Estimates, from a fitted model

Each compound, then its ML-estimated Young's modulus [GPa]
Ce0.0769Fe0.3873Ru0.0204Ga0.5154 [Immm], 160
NbSbCr2O8, 270
MnFe4Si5C2, 290
AlH10O2N [C2/c], 23
HgCd3S3Se, 47
Ga4Se3, 63
LiRh2B2C, 160
PtPr4O7 [C2/m], 160
Mg0.1Cd0.9, 48
Rh0.06Ir0.94C0.97, 310
VB1.8124Al0.1576, 490
Mn2Tm4O13, 140
AgC2 [I4/mmm], 80
VCl [Fm-3m], 54
Fe3.63Ge0.37N0.95, 190
Sm2Hf2O7 [Fd-3m], 230